Estimated by a model fitted to DFT

## θ-Al2O3, diffusion of aluminum-site manganese via aluminum vacancies, triply negative
surrogate HSE06 hybrid DFT results
migration barrier: 2.57 eV

## InGaZnO4 (P2/m), Zr_Ga-K_i, chemically ordered alloy
estimated HSE06 hybrid DFT results
pair binding energy for Zr_Ga^{+} + K_i^{+} -> (Zr_Ga-K_i)^{2+} (positive if bound): -0.22 eV

## HfZrO4 (Pc), Ga on Hf's site next to Zn on Zr's site, an ordered alloy
ML-HSE06 hybrid DFT results
remark: shallow levels aren't counted
charge-state transition level (0/−) referenced to the VBM: 1.07 eV

## monoclinic HfO2 (P21/c), Ba on Hf's site next to interstitial Na
ML-estimated HSE06 hybrid DFT results
pair binding energy for Ba_Hf^{2-} + Na_i^{+} -> (Ba_Hf-Na_i)^{-} (positive if bound): 0.72 eV

## beta-Ga2O3, Ta_Ga-Cu_i
estimated HSE06 hybrid DFT results
pair binding energy for E_F at the CBM (positive if bound): 0.63 eV

## β-Si3N4, B_Si-Ta_Si
surrogate HSE06 hybrid DFT results
remark: shallow levels aren't counted
charge-state transition level (+/0) referenced to the VBM: 0.23 eV

## α-GaN, Cl_N-Ge_Ga
ML-estimated HSE06 hybrid DFT results
pair binding energy for Cl_N^{2+} + Ge_Ga^{+} -> (Cl_N-Ge_Ga)^{3+} (positive if bound): -1.36 eV

## ZrSiO4 (I41/amd), F on O's site next to Mn on Zr's site
ML-predicted HSE06 hybrid DFT results
pair binding energy for F_O^{+} + Mn_Zr^{2-} -> (F_O-Mn_Zr)^{-} (positive if bound): 1.16 eV

## 2H-AlN, Zr_Al-Co_i
surrogate HSE06 hybrid DFT results
pair binding energy for neutral defects (positive if bound): 1.15 eV

## zinc blende ZnS, Ag_Zn-In_Zn
ML-estimated HSE06 hybrid DFT results
remark: shallow levels aren't counted
charge-state transition level (+/0) referenced to the VBM: 0.26 eV

## bixbyite In2O3, Cl_O-V_In
ML-predicted HSE06 hybrid DFT results
pair binding energy for E_F at the CBM (positive if bound): 2.31 eV

## rutile GeO2, migration of the argon interstitial, doubly positive
ML-r2SCAN meta-GGA results
migration barrier: 0.91 eV

## low quartz (SiO2), Cu_i-Fe_i
ML-estimated HSE06 hybrid DFT results
pair binding energy for neutral defects (positive if bound): 1.29 eV

## diamond cubic Si (Fd-3m), Se on Si's site next to interstitial Mn
ML-HSE06 hybrid DFT results
remark: shallow levels aren't counted
charge-state transition level (2+/+) under the CBM: 0.96 eV

## 4H-SiC, migration of the zirconium interstitial, doubly positive
ML-estimated r2SCAN meta-GGA results
migration barrier: 2.11 eV

## monoclinic ZrO2, In_Zr-Sc_Zr
ML-HSE06 hybrid DFT results
pair binding energy for E_F at the CBM (positive if bound): -0.14 eV

## B1 MgO, Cl_O-N_O
surrogate HSE06 hybrid DFT results
pair binding energy for E_F at midgap (positive if bound): 0.48 eV

## wurtzite ZnO, migration of the chromium interstitial, doubly positive
ML-estimated HSE06 hybrid DFT results
migration barrier: 0.93 eV

## Si2N2O (Cmc21), Cr migration by the interstitial mechanism, orthorhombic, charge +3
ML-estimated HSE06 hybrid DFT results
migration barrier: 0.74 eV

## diamond-cubic Ge (Fd-3m), C_Ge-Zn_Ge
ML-predicted HSE06 hybrid DFT results
pair binding energy for C_Ge^{0} + Zn_Ge^{2-} -> (C_Ge-Zn_Ge)^{2-} (positive if bound): 0.4 eV

## ceria (CeO2) (Fm-3m), Cd_Ce-Li_i
surrogate HSE06 hybrid DFT results
pair binding energy for E_F at midgap (positive if bound): 0.86 eV

## hexagonal BN, F_i-Li_i
ML-HSE06 hybrid DFT results
remark: shallow levels aren't counted
charge-state transition level (2+/0) referenced to the VBM: 0.05 eV

## anatase TiO2 (I41/amd), interstitial Li next to interstitial Mn
ML-HSE06 hybrid DFT results
pair binding energy for E_F at the CBM (positive if bound): 0.09 eV

## zircon-type HfSiO4, migration of the ruthenium interstitial, net charge 0
ML-predicted HSE06 hybrid DFT results
migration barrier: 0.99 eV

## 2H-WSe2 (P63/mmc), Re on W's site next to interstitial C
surrogate HSE06 hybrid DFT results
pair binding energy for E_F at the CBM (positive if bound): 0.86 eV

## zinc blende Si0.5Ge0.5, Be_Si-Ta_Ge, chemically ordered alloy
estimated HSE06 hybrid DFT results
pair binding energy for Be_Si^{2-} + Ta_Ge^{+} -> (Be_Si-Ta_Ge)^{-} (positive if bound): 0.95 eV